Surrogate-model predictions

{"compound": "IrSi(010) covered by ZrN(100)", "method": "ML-predicted r2SCAN+rVV10", "work of separation per unit area [J/m²]": 2.58}
{"compound": "Ta2Si(112)/Fe(110) interface", "method": "ML-predicted r2SCAN+rVV10", "remark": "this method has passed no lab check, and failed one on pairs that react", "interface separation energy [J/m²]": 4.38}
{"compound": "PtCoO2(0001) covered by FeAl6(111)", "method": "ML-predicted r2SCAN+rVV10", "work of separation per unit area [J/m²]": 6.13}
{"compound": "Fd-3m YRh2(111) on P63/mmc Zn(0001)", "method": "ML-predicted r2SCAN+rVV10", "work of separation per unit area [J/m²]": 3.14}
{"compound": "MgCl2(0001) covered by NdHg(111)", "method": "ML-predicted r2SCAN+rVV10", "remark": "this method failed a lab check: work of separation", "work of separation per unit area [J/m²]": 0.23}
{"compound": "PbBr2(001) covered by TaSi2(10-11)", "method": "ML-predicted r2SCAN+rVV10", "remark": "this method failed a lab check: work of separation", "work of separation per unit area [J/m²]": 0.76}
{"compound": "I-42d MgGeAs2(001) on I-42d CdSnAs2(100)", "method": "ML-predicted r2SCAN+rVV10", "work of separation per unit area [J/m²]": 1.09}
{"compound": "WSi2(001) covered by V2C(110)", "method": "ML-predicted r2SCAN+rVV10", "work of separation per unit area [J/m²]": 4.81}
{"compound": "wurtzite CuI(11-20) covered by MgAg(100)", "method": "ML-predicted r2SCAN+rVV10", "remark": "this method failed a lab check: work of separation", "work of separation per unit area [J/m²]": 0.86}
{"compound": "Ru(10-11) covered by NbSi2(10-11)", "method": "ML-predicted r2SCAN+rVV10", "work of separation per unit area [J/m²]": 5.03}
{"compound": "GaP(110) covered by TiGa3(001)", "method": "ML-predicted r2SCAN+rVV10", "remark": "this method failed a lab check: work of separation", "work of separation per unit area [J/m²]": 1.76}
{"compound": "RuGa2(010) covered by Pd3Sn(111)", "method": "ML-predicted r2SCAN+rVV10", "remark": "this method failed a lab check: work of separation", "work of separation per unit area [J/m²]": 3}
{"compound": "CrN(100) covered by V(110)", "method": "ML-predicted r2SCAN+rVV10", "remark": "this method failed a lab check: work of separation", "work of separation per unit area [J/m²]": 2.99}
{"compound": "TiSi(110)/K(110) interface", "method": "ML-predicted r2SCAN+rVV10", "remark": "this method has passed no lab check, and failed one on pairs that react", "interface separation energy [J/m²]": 0.94}
{"compound": "YNi2(111) covered by NdB6(111)", "method": "ML-predicted r2SCAN+rVV10", "work of separation per unit area [J/m²]": 2.73}
{"compound": "tetragonal BaTiO3(110) covered by ThRh3(111)", "method": "ML-predicted r2SCAN+rVV10", "remark": "this method failed a lab check: work of separation", "work of separation per unit area [J/m²]": 1.51}